Machine-learning estimates for real and hypothetical materials (not first-principles results)

We ran ML-r2SCAN on a crystalline HfTaN2/a-Al2O3 gate stack, with 4.5 interfacial O atoms per nm² (remark: a learned potential made the glass; this method failed a lab check) and found that its effective work function is 4.50 eV.
We ran ML-r2SCAN on the (011) surface of MnInSbS4 (Imma) and found that its adsorption energy of CO by r2SCAN is -0.43 eV.
We ran ML-r2SCAN+rVV10 with HSE06 band edges on Cmce Ga(100) on Cc Cu2SiSe3(010) (remark: this method failed a lab check) and found that its electron barrier is 0.78 eV.
We ran ML-r2SCAN+rVV10 with HSE06 band edges on a film of Rh2P(110) (Fm-3m) on ZnGa2S4(100) (I-4) (remark: this method failed a lab check) and found that its electron barrier is 1.79 eV.
When Tl2Ge2O7 (P212121, #19) is calculated with ML-r2SCAN+U, the mean electron effective mass is 0.233 electron masses.
We ran ML-r2SCAN with HSE06 band edges on Cl at the O position (Cl(O)) in Zn2BaSi2O7 (Cmcm, #63) (remark: further charges may be stable) and found that its transition level above valence band (+1/0) is 4.56 eV.
We ran ML-r2SCAN with HSE06 band edges on Ti3Cu4 on GaP(001) (remark: this method failed a lab check) and found that its electron barrier is 1.07 eV.
We ran ML-BEEF-vdW, on RPBE's structures on YLuAs2 (100) (I41/amd, #141) and found that its adsorption energy of O by BEEF-vdW is 0.04 eV.